Output of a DFT surrogate for real and hypothetical materials (not calculations)

TiO2 (space group P42/mnm, no. 136), v(Ti), under the most favorable growth conditions for the defect
functional: ML-r2SCAN with HSE06 band edges
remark: further charges may be stable
formation energy with Fermi level in mid gap: 3.42 eV

LaxY1−xInO3 (x = 0.5)/BaxPb1−xSnO3 (x = 0.5) heterojunction (substrate: SrTiO3(001))
functional: an ML model of a dielectric-dependent hybrid + spin-orbit coupling
remark: this method failed a lab check
hole barrier from the first layer into the second: 0.07 eV